These calculated values have been blurred a little, so none is exact

| Crystal | Case | Functional | Remark | Result |
|---|---|---|---|---|
| polar orthorhombic HfO2 | Ca interstitial in charge state +2 | approximate r2SCAN | r2SCAN's barrier changed by +0.47 eV from the smaller supercell to the larger, so it may not be converged in the cell's size | migration barrier (along [0 0 1]) 2.43 eV |
| 4H-SiC | phosphorus replacing a carbon atom beside chlorine replacing a carbon atom | approximate HSE06 | - | transition level above valence band (+3/+2) 1.58 eV |
| α-Al2O3 | Ge on Al's site next to N on O's site | approximate HSE06 | - | binding energy (positive if they attract) (between neutral defects) 3.8 eV |
| α-quartz SiO2 | P_Si substitutional defect paired with a single P atom replacing Si at nearest-neighbour distance | approximate HSE06 | the host may rearrange around P_Si–P_Si(0) | +2/0 ionization level above the VBM 4.12 eV |